Estimates, from a fitted model

Table. ML-estimated formation energy [eV/atom].
FSn -1.7
In2Ni3 -0.22
BrCl5 -0.14
tetragonal NaCu1.27Co0.73Se2 [No. 139] -0.59
PrSeF -3.2
NiPt2 -0.07
Hf2CuTe2CO13 -2.0
Os2P3 -0.50
Ir2Rh2O7 -0.9
GaGeF5 -2.5
K11Zn2As3P2 -0.53
LiPrF4 -4.0
Cu2GaLi2O5 -1.6
Zn5.8Mn0.2C5.4 0.20
Al3In 0.02
Hf3Bi -0.34